Rough figures, taken from calculations and perturbed at random

Q: What does approximate HSE06 give for substitutional Au on the Si site in the first coordination shell of B occupying one Si site in silicon?
A: The E(0/-1) − E_VBM is 0.14 eV.

Q: What does approximate HSE06 give for the C_Si-C_Si complex in 4H-SiC?
A: The transition level above valence band (+1/0) is 0.02 eV.

Q: What does approximate HSE06 give for a complex of the aluminum vacancy and a hydrogen atom at an interstitial site in alpha-Al2O3 [R-3c] (remark: the host may rearrange around v_Al–H_i(-4); v_Al–H_i(-4) may not be converged)?
A: The transition level above valence band (-2/-4) is 7.28 eV.

Q: What does approximate HSE06 give for the W_Hf-V_Hf complex in monoclinic HfO2 [P21/c] (remark: W_Hf–v_Hf(+2) can rearrange into a lower defect; the host may rearrange around W_Hf–v_Hf(+2); a lower state of W_Hf–v_Hf(+2) may be missing; the host may rearrange around W_Hf–v_Hf(+1); W_Hf–v_Hf can rearrange into a lower defect)?
A: The +2/+1 ionization level above the VBM is 0.33 eV.

Q: What does approximate HSE06 give for S on the P sublattice paired with O at a site normally held by P at nearest-neighbour distance in zinc-blende InP (remark: the host may rearrange around O_P–S_P(0))?
A: The +2/0 ionization level above the VBM is 0.88 eV.

Task: estimate the approximate HSE06 result for the nearest-neighbour pair of one N atom in place of a host O atom and the Li_Zn substitutional defect in InGaZnO4 [P2/m] (an ordered alloy).
Answer: (+3/-1) level measured from the valence band maximum 1.72 eV

Q: What does approximate HSE06 give for substitutional Be on the Ga sublattice next to a Ca_Ga substitution in α-GaN (remark: the host may rearrange around Be_Ga–Ca_Ga(+1))?
A: The thermodynamic charge transition level (+1/0) from the valence band is 0.72 eV.

Task: estimate the approximate HSE06 result for a C atom occupying a Si site next to a vacancy on the Si site in α-quartz SiO2 [P3221] (remark: C_Si–v_Si(0) may not be converged; the host may rearrange around C_Si–v_Si(-1); C_Si–v_Si can rearrange into a lower defect).
Answer: 0/-1 charge-state transition energy above the VBM 4.29 eV

Task: estimate the approximate HSE06 result for a vacancy left by a missing O atom paired with one Mg atom in place of a host Ga atom at nearest-neighbour distance in β-Ga2O3 [C2/m].
Answer: energy of the +1/-1 transition above the valence band top 2.93 eV

Task: estimate the approximate HSE06 result for a single Ga atom replacing Zr next to the Nb-on-Zr substitution in monoclinic ZrO2 [P21/c] (remark: the host may rearrange around Ga_Zr–Nb_Zr(+2)).
Answer: +2/+1 charge-state transition energy above the VBM 0.65 eV

Q: What does approximate HSE06 give for As on B's site in cubic BAs [F-43m]?
A: The thermodynamic +2/+1 level above the valence band is 1.21 eV.

Q: What does approximate HSE06 give for N substituting for O as a nearest neighbour of N substituting for O in HfZrO4 [Pc] (an ordered alloy)?
A: The transition level above valence band (+1/-2) is 2.91 eV.

Task: estimate the approximate HSE06 result for Li on Mg's site next to a vacancy of Mg in B1 MgO (remark: the host may rearrange around Li_Mg–v_Mg(+1)).
Answer: +1/0 level relative to the VBM 0.14 eV

Task: estimate the approximate HSE06 result for the nearest-neighbour configuration of the Hf_Y substitutional defect and a single O vacancy in cubic Y2O3 [Ia-3] (remark: at or just beyond a band edge in HSE06).
Answer: -2/-3 level, VBM-referenced 6.26 eV

Q: What does approximate HSE06 give for a single Zn vacancy adjacent to a vacancy on the Zn sublattice in wurtzite ZnO (remark: the host may rearrange around v_Zn–v_Zn(0); the host may rearrange around v_Zn–v_Zn(-1))?
A: The transition level above valence band (0/-1) is 1.29 eV.

Q: What does approximate HSE06 give for substitutional O on the As sublattice beside O at an As site in zinc-blende AlAs (remark: the host may rearrange around O_As–O_As(0))?
A: The thermodynamic charge transition level (+2/0) from the valence band is 0.75 eV.

Task: estimate the approximate HSE06 result for interstitial F in bixbyite In2O3 [Ia-3] (remark: F_i can rearrange into a lower defect).
Answer: ε(0/-1) − E_V 0.76 eV

Q: What does approximate HSE06 give for the O_N-V_N pair in h-BN (remark: O_N–v_N(+1) has rearranged away from the named sites; O_N–v_N can rearrange into a lower defect)?
A: The transition level for +2/+1 relative to the VBM is 2.06 eV.

Q: What does approximate HSE06 give for Si on C's site next to Si on C's site in diamond?
A: The +1/0 level, VBM-referenced is 0.31 eV.

Task: estimate the approximate HSE06 result for F on O's site next to F on O's site in hafnon, HfSiO4 (remark: F_O–F_O(0) has rearranged away from the named sites; the host may rearrange around F_O–F_O(0); the host may rearrange around F_O–F_O(-2)).
Answer: transition level above valence band (0/-2) 6.55 eV

Q: What does approximate HSE06 give for the nearest-neighbour configuration of N occupying one O site and the Sn vacancy in α-SnO [P4/nmm]?
A: The transition level above valence band (-1/-3) is 0.33 eV.

Q: What does approximate HSE06 give for a fluorine atom occupying an oxygen site next to a hydrogen atom at an interstitial site in bixbyite Sc2O3?
A: The transition level above valence band (-1/-2) is 5.59 eV.

Q: What does approximate HSE06 give for the nearest-neighbour pair of Zn substituting for Ga and the V_As defect in CuAu-type InGaAs2 (an ordered alloy)?
A: The E(+2/0) − E_VBM is 0.12 eV.